# Surrogate-model predictions for known or invented materials

## hafnium chromium gallium boride (Hf2CrGa2B9) (space group Immm, no. 71)
ML-r²SCAN results
transverse sound speed: 4.38 km/s